# ML estimates for known or invented materials

Se17H15BrO in P-3m1 / ML-r2SCAN+rVV10 / splitting of the top two valence bands: 0.003 eV
Ta6I2Br9Cl3O2 in P-6 / ML-r2SCAN+rVV10 / splitting of the top two valence bands: 0.004 eV